Estimated by a model fitted to DFT

Formula  Method  Remark  W_sep [J m⁻²]
SrO(001) with a Re(0001) overlayer  surrogate r2SCAN+rVV10  this method failed a lab check: a work of adhesion's change between two substrates  1.01
C2/m NbAs2(10-1) on Fm-3m DyH2(111)  surrogate r2SCAN+rVV10  -  1.71
SiS2(100) with a K2SO4(100) overlayer  surrogate r2SCAN+rVV10  -  0.25
FePt(101) with a Ru2Si(100) overlayer  surrogate r2SCAN+rVV10  -  3.69
Y2C3(100) with a Hf3Te2(001) overlayer  surrogate r2SCAN+rVV10  -  1.11
Ta2C(0001) with a TbHg(111) overlayer  surrogate r2SCAN+rVV10  -  3.15
Ta2C(01-11) with a RuAl(110) overlayer  surrogate r2SCAN+rVV10  -  4.42
Fd-3m ZrMo2(110) on Pnma Sn2S3(101)  surrogate r2SCAN+rVV10  this method failed a lab check: work of separation  3.11
P21/m Ta2Se3(10-1) on Pnna GeAsSe(001)  surrogate r2SCAN+rVV10  this method failed a lab check: work of separation  0.28
Y2O3(110) with a LaZn(110) overlayer  surrogate r2SCAN+rVV10  this method failed a lab check: work of separation  2.02
ZnCl2(010) with an Y3Ge5(001) overlayer  surrogate r2SCAN+rVV10  this method failed a lab check: work of separation  0.67
ZnAl2Se4(001) with a SrNbO3(010) overlayer  surrogate r2SCAN+rVV10  this method failed a lab check: work of separation  1.44